Surrogate-model predictions

Formula; Symmetry; System; Theory; Remark; ε(-/2-) − Ev [eV]
monoclinic HfO2; P21/c; Li on Hf's site next to Mo on Hf's site; ML-predicted hybrid DFT (HSE06); shallow levels aren't counted; 3.38